Formula & Functional & Remark & Electron barrier [eV] \\
\hline
Au(100)–HfS$_{2}$ monolayer interface & ML-r²SCAN+rVV10 with HSE06 band edges & this method failed a lab check & 0.33 \\
CuZn(110)–PtTe$_{2}$ monolayer interface & ML-r²SCAN+rVV10 with HSE06 band edges & this method failed a lab check & 0.75 \\